Surrogate-model predictions

crystal & functional & remark & work of separation (WoS) [J m⁻²] \\
\hline
PbCl$_{2}$(001)/B(10$\bar{1}$1) & ML-estimated r2SCAN+rVV10 & - & 1.56 \\
V$_{5}$Si$_{3}$(101)/Ti$_{3}$O(10$\bar{1}$0) & ML-estimated r2SCAN+rVV10 & - & 4.28 \\
TiH$_{2}$(101)/Ta$_{4}$AlC$_{3}$(0001) & ML-estimated r2SCAN+rVV10 & - & 4.19 \\
Ta$_{6}$S(001)/FeAl$_{6}$(001) & ML-estimated r2SCAN+rVV10 & - & 4.3 \\
P63/mmc Ti2AlC(0001) on P-1 CaGe2O5(10-1) & ML-estimated r2SCAN+rVV10 & this method failed a lab check: work of separation & 4.4 \\
tetragonal MoO$_{2}$(001)/ZrSiSe(001) & ML-estimated r2SCAN+rVV10 & - & 1.25 \\
TiSi$_{2}$(010) [Cmcm]/MoN(10$\bar{1}$0) & ML-estimated r2SCAN+rVV10 & - & 3.35 \\
TaB(010)/Cu$_{15}$Si$_{4}$(110) & ML-estimated r2SCAN+rVV10 & - & 4.49 \\